Machine-learning estimates, not calculations

compound & theory & remark & ideal work of separation [J/m^2] \\
\hline
chalcopyrite CuInTe$_{2}$(103)/rhombohedral MoS$_{2}$(0001) & estimated r2SCAN+rVV10 & - & 0.18 \\
monoclinic MoO$_{2}$(10-1)/hexagonal La(0001) & estimated r2SCAN+rVV10 & - & 3.02 \\
L10 NbIr(110)/orthorhombic ZrSi(001) & estimated r2SCAN+rVV10 & - & 3.81 \\
Im-3m Cs(110) on R-3m B6P(10-11) & estimated r2SCAN+rVV10 & this method failed a lab check: work of separation & 1.15 \\